The following values are all machine-learning estimates of the named functional's results, rather than calculations or measurements. Some random noise has been added.

Based on estimated HSE06, the binding energy (cost of moving the two defects far apart, all species neutral) for InP (F-43m) with a single Cr atom replacing In sitting right next to a single Be atom replacing In is estimated at 0.1 eV.
If estimated HSE06 is used for Ni occupying one Hf site immediately neighbouring S at an interstitial site in HfSiO4 (remark: all defects neutral), the resulting pairwise binding energy is 3.8 eV.
At the estimated HSE06 level, the pairwise binding energy for interstitial Ag and Mo substituting for Y in adjacent positions in the bixbyite Y2O3 lattice (remark: all defects neutral) is 0.92 eV.
Q: What is the estimated HSE06 pair binding strength (energy by which the neutral pair lies below its separate neutral constituents) for an empty O lattice site in cuprite Cu2O after capturing the S_i defect? A: about 3.6 eV.
Result for Bi on the In sublattice paired with Sb occupying one In site at nearest-neighbour distance in zinc-blende InP, estimated HSE06 level, neutral binding energy (referenced to the two isolated neutral defects, positive if pairing is favoured): 0.2 eV.
For reference, the estimated HSE06 binding energy (neutral pair relative to its separate neutral parts, positive if bound) for bulk 2H-WSe2 with the V_Se defect sitting right next to a single Ru interstitial is 2.6 eV.
